These calculated values have been blurred a little, so none is exact.

With approximate hybrid DFT (HSE06), the association energy (EF at midgap, energy released on pairing) for a pair made of In on the Ga site and C on the As site in gallium arsenide is -0.08 eV.
At the approximate DFT (r2SCAN) level, the association energy (Be_Si^0 + Sc_Si^0 → (Be_Si–Sc_Si)^0, energy released on pairing) for a pair made of Sc on the Si site and Be on the Si site in 4H-silicon carbide (P63mc) (remark: Be_Si–Sc_Si can rearrange into a lower defect) is 0.75 eV.
Going by approximate DFT (r2SCAN), the association energy (Mg_Ga^-1 + V_Ga^0 → (Mg_Ga–V_Ga)^-1, energy released on pairing) for a pair made of a vacancy on the Ga sublattice and Mg on the Ga site in monoclinic gallium(III) oxide (remark: Mg_Ga–v_Ga(-1) has rearranged away from the named sites; Mg_Ga–v_Ga can rearrange into a lower defect; v_Ga can rearrange into a lower defect) should be -0.3 eV.
At the approximate hybrid DFT (HSE06) level, the association energy (V_O^0 + H_i^-1 → (V_O–H_i)^-1, energy released on pairing) for a vacancy of O next to interstitial H in HfZrO4 (Pc, an ordered alloy) is 0.63 eV.
In this work, the association energy (EF at the VBM, energy released on pairing) for C on N's site next to C on N's site in Si2N2O (Cmc21) at the approximate hybrid DFT (HSE06) level is 1.27 eV.
Note on a pair made of Zn on the Ga site and Fe on the Ga site in gallium nitride: association energy (EF at midgap, energy released on pairing) with approximate hybrid DFT (HSE06) is 0.15 eV.
